Surrogate-model predictions for materials that may not exist

Calculations on the BaTiO₃/BaTi₀.₂₅Zr₀.₇₅O₃ interface on KNbO₃(001) with an ML model of a dielectric-dependent hybrid+SOC (remark: this method failed a lab check) yield an electron barrier from the first layer into the second of 0.65 eV.